1. In0.0625Al0.5Ga0.4375As0.1875Sb0.8125/GaSb on InP0.75Sb0.25(001): ML-HSE06 with spin–orbit coupling (remark: this method failed a lab check) E_c(GaSb) - E_c(In0.0625Al0.5Ga0.4375As0.1875Sb0.8125) -0.23 eV
2. interface of Ge with Ge0.625Si0.375 on Si0.25Ge0.75(110): ML-HSE06 with spin–orbit coupling (remark: this method failed a lab check) E_c(Si0.375Ge0.625) - E_c(Ge) -0.05 eV
3. Al0.625Ga0.375P0.3125Sb0.6875/GaAs0.1875Sb0.8125 on InP(001): ML-HSE06 with spin–orbit coupling (remark: this method failed a lab check) E_c(GaAs0.1875Sb0.8125) - E_c(Al0.625Ga0.375P0.3125Sb0.6875) -0.18 eV
4. Hg0.4375Cd0.5625Se/Al0.5Ga0.5Sb on GaSb(001): ML-HSE06 with spin–orbit coupling (remark: this method failed a lab check) E_c(Al0.5Ga0.5Sb) - E_c(Hg0.4375Cd0.5625Se) 1.46 eV